Estimated by a model fitted to DFT

Within surrogate HSE06, the Mg-on-Hf substitution paired with the Cr_i defect at nearest-neighbour distance in monoclinic HfO2 (P21/c) is found to have a binding energy (positive if they attract) (Mg_Hf(-2) + Cr_i(+4) → Mg_Hf–Cr_i(+2)) of 3.3 eV.
Within ML-HSE06, P at a site normally held by O immediately neighbouring Si on the Al sublattice in theta-Al2O3 is found to have an association energy for P_O(+1) + Si_Al(+1) → P_O–Si_Al(+2) of -0.23 eV.